Machine-learning estimates (not first-principles results)

Within ML-r2SCAN + spin-orbit coupling, MnMgSe6 (space group P1) is found to have a linear-in-k valence-band spin-splitting parameter of 0.157 eV Å. Lu2O2Se (space group P-3m1) was studied in ML-r2SCAN + spin-orbit coupling, where its linear-in-k valence-band spin-splitting parameter equals 0.000 eV Å. Hf3YKCN4 (space group R-3m) was studied in ML-r2SCAN + spin-orbit coupling, where its linear-in-k valence-band spin-splitting parameter equals 0.000 eV Å. PtEu4SeO10 (space group Pna21) was studied in ML-r2SCAN + spin-orbit coupling, where its linear-in-k valence-band spin-splitting parameter equals 0.085 eV Å. RaV2Zn5O11 (space group I-4m2) was studied in ML-r2SCAN + spin-orbit coupling, where its linear-in-k valence-band spin-splitting parameter equals 0.078 eV Å. Within ML-r2SCAN + spin-orbit coupling, Tl(TeO3)F (space group P-1) is found to have a linear-in-k valence-band spin-splitting parameter of 0.000 eV Å. Within ML-r2SCAN + spin-orbit coupling, Te5H6AgClN4O6 (space group P-1) is found to have a linear-in-k valence-band spin-splitting parameter of 0.000 eV Å. Mg2Te3O8 (space group C2/c) was studied in ML-r2SCAN + spin-orbit coupling, where its linear-in-k valence-band spin-splitting parameter equals 0.000 eV Å. Within ML-r2SCAN + spin-orbit coupling, Cs9Rb3Sn2Br16 (space group Pc) is found to have a linear-in-k valence-band spin-splitting parameter of 0.077 eV Å. Within ML-r2SCAN + spin-orbit coupling, In2TeSe2 (space group I41md) is found to have a linear-in-k valence-band spin-splitting parameter of 0.117 eV Å. IOCl3 (space group P212121) was studied in ML-r2SCAN + spin-orbit coupling, where its linear-in-k valence-band spin-splitting parameter equals 0.148 eV Å. Pb2O3 (space group R-3c) was studied in ML-r2SCAN + spin-orbit coupling, where its linear-in-k valence-band spin-splitting parameter equals 0.000 eV Å. Within ML-r2SCAN + spin-orbit coupling, PtRb2F4 (space group P4/mmm) is found to have a linear-in-k valence-band spin-splitting parameter of 0.000 eV Å. C16H17N5O2 (space group Cc) was studied in ML-r2SCAN + spin-orbit coupling, where its linear-in-k valence-band spin-splitting parameter equals 0.010 eV Å. Within ML-r2SCAN + spin-orbit coupling, SnSrS2 (space group Pnma) is found to have a linear-in-k valence-band spin-splitting parameter of 0.000 eV Å. Within ML-r2SCAN + spin-orbit coupling, AuAg3YCeBr11 (space group P-1) is found to have a linear-in-k valence-band spin-splitting parameter of 0.000 eV Å. K2SeS4 (space group P41212) was studied in ML-r2SCAN + spin-orbit coupling, where its linear-in-k valence-band spin-splitting parameter equals 0.073 eV Å. Within ML-r2SCAN + spin-orbit coupling, MnTl2F4 (space group C2/m) is found to have a linear-in-k valence-band spin-splitting parameter of 0.000 eV Å. Ac3KGeTe3 (space group R3m) was studied in ML-r2SCAN + spin-orbit coupling, where its linear-in-k valence-band spin-splitting parameter equals 0.199 eV Å. MgBr2 (space group I-42d) was studied in ML-r2SCAN + spin-orbit coupling, where its linear-in-k valence-band spin-splitting parameter equals 0.086 eV Å. KNaTa2O6 (space group P4/mmm) was studied in ML-r2SCAN + spin-orbit coupling, where its linear-in-k valence-band spin-splitting parameter equals 0.000 eV Å. Cs2Sb4Se7 (space group I4/mmm) was studied in ML-r2SCAN + spin-orbit coupling, where its linear-in-k valence-band spin-splitting parameter equals 0.000 eV Å. Within ML-r2SCAN + spin-orbit coupling, LaSbS3 (space group P21/m) is found to have a linear-in-k valence-band spin-splitting parameter of 0.000 eV Å. Within ML-r2SCAN + spin-orbit coupling, ZnLi4N2 (space group I41/amd) is found to have a linear-in-k valence-band spin-splitting parameter of 0.000 eV Å. Within ML-r2SCAN + spin-orbit coupling, GeSb8C4O20 (space group P21/c) is found to have a linear-in-k valence-band spin-splitting parameter of 0.000 eV Å. Within ML-r2SCAN + spin-orbit coupling, Mn2Li3K3Po5 (space group I4/mmm) is found to have a linear-in-k valence-band spin-splitting parameter of 0.000 eV Å. NbNaRb2Te4 (space group P-1) was studied in ML-r2SCAN + spin-orbit coupling, where its linear-in-k valence-band spin-splitting parameter equals 0.000 eV Å. Within ML-r2SCAN + spin-orbit coupling, Sn2O3 (space group R-3) is found to have a linear-in-k valence-band spin-splitting parameter of 0.000 eV Å. Within ML-r2SCAN + spin-orbit coupling, GaCsCl3 (space group P-1) is found to have a linear-in-k valence-band spin-splitting parameter of 0.000 eV Å. Within ML-r2SCAN + spin-orbit coupling, SrHfV2O8 (space group P-3m1) is found to have a linear-in-k valence-band spin-splitting parameter of 0.000 eV Å. C24H22Cl4O6 (space group P-1) was studied in ML-r2SCAN + spin-orbit coupling, where its linear-in-k valence-band spin-splitting parameter equals 0.000 eV Å. Within ML-r2SCAN + spin-orbit coupling, K2Zr(PO4)2 (space group P-3) is found to have a linear-in-k valence-band spin-splitting parameter of 0.000 eV Å.